{"compound": "Zn2Sr3Ge(021)", "space_group": "Cmcm, orthorhombic", "method": "ML-DFT-r2SCAN", "surface energy σ [J/m²]": 0.55}
{"compound": "NiAl(110) deposited on NaCl(001)", "method": "ML-r²SCAN+rVV10 with HSE06 band edges", "n-type Schottky barrier height [eV]": 3.65}
{"compound": "orthorhombic ScSi(010)/rhombohedral BaTiO3(11-20) interface", "method": "ML-r²SCAN+rVV10 with HSE06 band edges", "remark": "this method failed a lab check", "n-type Schottky barrier height [eV]": 0.27}
{"compound": "Cu2SiNi6Ru2Pt", "space_group": "P2_1/c, monoclinic", "method": "ML-DFT-r2SCAN", "bulk modulus K [GPa]": 227}
{"compound": "Zn2PN3", "space_group": "Cmc21", "method": "ML-DFT-r2SCAN", "static k value": 10.3}
{"compound": "Al3NdCa2O8", "space_group": "Pn-3m, cubic", "system": "absolute temperature 300 K", "method": "ML-DFT-r2SCAN", "phonon thermal conductivity of the isotopically pure crystal [W/m-K]": 3.3}
{"compound": "interface of K0.5Ag0.5Nb0.75Sb0.25O3 with NaNbxSb1−xO3 (x = 0.5), (001) orientation, at the in-plane lattice constant of AgTaO3", "method": "an ML model of a dielectric-dependent hybrid + spin-orbit coupling", "remark": "this method failed a lab check", "Ev(first layer) - Ev(second layer) [eV]": 0.65}
{"compound": "Ru", "space_group": "P63/mmc", "system": "dilute Sr solute", "method": "ML-DFT-r2SCAN", "solution enthalpy referenced to the pure solute element [eV]": 4.83}